Estimated by a model fitted to DFT

surrogate r2SCAN run on WS2 (P63/mmc), Nb_i carrying total charge +3, bulk 2H finished: long-range migration barrier = 1.62 eV
estimated HSE06 run on θ-Al2O3, single P atom replacing Al directly beside the Al interstitial (remark: shallow levels aren't counted) finished: thermodynamic charge transition level (0/-1) from the valence band = 5.65 eV
ML-HSE06 run on bixbyite In2O3, nearest-neighbour configuration of one Mo atom in place of a host In atom and the Ti-on-In substitution finished: equilibrium binding energy at the host's own trapped hole's level = -0.76 eV
surrogate HSE06 run on wurtzite GaN, 1NN complex of the Ag-on-Ga substitution with the Zn-on-Ga substitution finished: pair binding energy for a Fermi level at mid-gap = -0.22 eV
surrogate HSE06 run on wurtzite AlN, interstitial Be next to interstitial Cr (remark: shallow levels aren't counted) finished: (+1/0) level measured from the valence band maximum = 3.99 eV
ML-HSE06 run on monoclinic HfO2, vacancy on the Hf sublattice and Be substituting for Hf side by side finished: complex binding energy, Be_Hf(-2) + v_Hf(0) → Be_Hf–v_Hf(-2) = 1.1 eV
ML-HSE06 run on cubic GaP, Cu_Ga-Zn_Ga complex finished: charge-conserving binding energy for Cu_Ga(-1) + Zn_Ga(-1) → Cu_Ga–Zn_Ga(-2) = -0.2 eV
estimated HSE06 run on zinc-blende ZnTe, Mn interstitial beside Ca replacing a Zn atom finished: binding energy (positive if they attract) (Fermi level at mid-gap) = 0.24 eV
ML-HSE06 run on HfZrO4 (Pc), one Mg atom in place of a host Hf atom paired with one As atom in place of a host Hf atom at nearest-neighbour distance, an ordered alloy finished: energy lowering upon pairing, As_Hf(+1) + Mg_Hf(0) → As_Hf–Mg_Hf(+1) = 0.79 eV
surrogate HSE06 run on diamond, complex of Co substituting for C and one Sn atom in place of a host C atom at nearest-neighbour separation finished: neutral binding energy = -0.02 eV
estimated HSE run on diamond-cubic Ge (Fd-3m), Te on Ge's site next to interstitial vanadium (V, which isn't a vacancy) finished: association energy for neutral defects (positive if bound) = 0.64 eV
ML-estimated HSE06 run on quartz-type GeO2, H atom at an interstitial site beside a Br atom occupying an O site finished: reaction energy gain for Br_O(+1) + H_i(+1) → Br_O–H_i(+2) = -0.62 eV
ML-predicted HSE06 run on silicon, nearest-neighbor pair of palladium at a silicon site and aluminum on the silicon site (remark: shallow levels aren't counted) finished: +1/0 charge-state transition energy above the VBM = 0.38 eV
ML-estimated HSE06 run on tetragonal SrTiO3, substitutional La on the Sr site as a nearest neighbour of an extra Cu atom between lattice sites finished: binding energy of the neutral pair = -0.11 eV
ML-estimated HSE06 run on β-Si3N4 (P63/m), one Li atom in an interstitial position with Mg substituting for Si as its nearest neighbour (remark: shallow levels aren't counted) finished: transition level below conduction band (-1/-3) = 0.02 eV
ML-HSE06 run on A-type La2O3, Si atom occupying a La site beside Be replacing a La atom finished: binding energy (positive if they attract) (Be_La(-1) + Si_La(-1) → Be_La–Si_La(-2)) = 0.46 eV